Estimates for ideal, clean interfaces

R-3m SrCN2(01-12) on I4/mmm Sr2TiO4(001)
functional: ML-r2SCAN+rVV10
ideal work of separation: 0.59 J m⁻²

film of marcasite-type NiSb2(101) on cubic KBr(100)
functional: ML-r2SCAN+rVV10
remark: this method failed a lab check: work of separation
ideal work of separation: 0.28 J m⁻²

film of cubic AcH2(111) on cubic PdCu3(110)
functional: ML-r2SCAN+rVV10
ideal work of separation: 2.58 J m⁻²

Pnma Pt3Ge2(100) on P3221 SiO2(10-11)
functional: ML-r2SCAN+rVV10
remark: this method failed a lab check: work of separation
ideal work of separation: 1.73 J m⁻²

film of trigonal TiTe2(0001) on monoclinic As2S3(010)
functional: ML-r2SCAN+rVV10
remark: this method failed a lab check: work of separation
ideal work of separation: 0.23 J m⁻²

Fm-3m YSe(100) on Immm V3B4(110)
functional: ML-r2SCAN+rVV10
ideal work of separation: 2.24 J m⁻²

film of fcc Cu(110) on orthorhombic ZnSb(010)
functional: ML-r2SCAN+rVV10
remark: this method failed a lab check: work of separation
ideal work of separation: 1.94 J m⁻²

film of rhombohedral KHoS2(0001) on orthorhombic SrGa2Te4(110)
functional: ML-r2SCAN+rVV10
ideal work of separation: 0.47 J m⁻²

Im-3m Ra(110) on Cmcm TiSi2(001)
functional: ML-r2SCAN+rVV10
ideal work of separation: 1.28 J m⁻²

film of orthorhombic PtGe2(110) on hcp Lu(10-10)
functional: ML-r2SCAN+rVV10
ideal work of separation: 3.36 J m⁻²

film of trigonal BaMg2P2(0001) on tetragonal ZrO2(100)
functional: ML-r2SCAN+rVV10
ideal work of separation: 1.69 J m⁻²

film of monoclinic TaTe2(20-1) on orthorhombic Y4C5(010)
functional: ML-r2SCAN+rVV10
ideal work of separation: 1.51 J m⁻²

film of orthorhombic Ta5B6(010) on cubic Ir(100)
functional: ML-r2SCAN+rVV10
ideal work of separation: 6.44 J m⁻²

film of CsCl-type PrHg(100) on orthorhombic BaB2Se6(001)
functional: ML-r2SCAN+rVV10
remark: this method failed a lab check: work of separation
ideal work of separation: 2.71 J m⁻²

film of cubic HfRu(110) on rock-salt InTe(111)
functional: ML-r2SCAN+rVV10
ideal work of separation: 1.99 J m⁻²

film of rhombohedral BaSnF6(11-20) on hexagonal LaSeF(0001)
functional: ML-r2SCAN+rVV10
ideal work of separation: 0.77 J m⁻²

orthorhombic perovskite-type LaInO3(001)–Pt3Sn(111) interface
functional: ML-r2SCAN+rVV10
remark: this method failed a lab check: a work of adhesion's change between two substrates
ideal work of separation: 1.56 J m⁻²

film of tetragonal BaTiO3(110) on orthorhombic Al2TiO5(010)
functional: ML-r2SCAN+rVV10
ideal work of separation: 1.37 J m⁻²

film of fcc Pd(100) on cubic Ar(100)
functional: ML-r2SCAN+rVV10
remark: this method failed a lab check: work of separation
ideal work of separation: 0.2 J m⁻²

P21/m HfTe3(001) on P4/mmm MnGa(001)
functional: ML-r2SCAN+rVV10
ideal work of separation: 1.82 J m⁻²

film of orthorhombic ZrPtGe(001) on tetragonal CsN3(110)
functional: ML-r2SCAN+rVV10
remark: this method failed a lab check: work of separation
ideal work of separation: 0.37 J m⁻²

film of tetragonal Zr9S2(001) on cubic NbN(100)
functional: ML-r2SCAN+rVV10
ideal work of separation: 3.53 J m⁻²

film of rhombohedral InSe(0001) on rhombohedral NiCl2(0001)
functional: ML-r2SCAN+rVV10
ideal work of separation: 0.22 J m⁻²

film of cubic SrPd2(111) on orthorhombic LaFeO3(110)
functional: ML-r2SCAN+rVV10
remark: this method failed a lab check: work of separation
ideal work of separation: 1.93 J m⁻²

film of trigonal SiTe2(0001) on cubic Ir(111)
functional: ML-r2SCAN+rVV10
ideal work of separation: 1.98 J m⁻²

film of tetragonal ZnGeP2(101) on orthorhombic KNbO3(010)
functional: ML-r2SCAN+rVV10
ideal work of separation: 0.72 J m⁻²

Ti-terminated 211 MAX-type Ti2AlN(0001)–Ru(0001) interface
functional: ML-r2SCAN+rVV10
remark: this method has passed no lab check, and failed one on pairs that react
ideal work of separation: 5.89 J m⁻²

film of tetragonal Sn(100) on orthorhombic As2SO6(001)
functional: ML-r2SCAN+rVV10
remark: this method failed a lab check: work of separation
ideal work of separation: 0.28 J m⁻²

film of WC-type MoP(0001) on cubic YbHg(111)
functional: ML-r2SCAN+rVV10
ideal work of separation: 2.91 J m⁻²

film of hexagonal InGaO3(0001) on trigonal AgScSe2(10-10)
functional: ML-r2SCAN+rVV10
ideal work of separation: 0.93 J m⁻²

film of monoclinic TaSb2(001) on orthorhombic BaAg2(011)
functional: ML-r2SCAN+rVV10
ideal work of separation: 1.37 J m⁻²

film of hexagonal AuSn(10-10) on orthorhombic Na3AgO2(001)
functional: ML-r2SCAN+rVV10
remark: this method failed a lab check: work of separation
ideal work of separation: 0.88 J m⁻²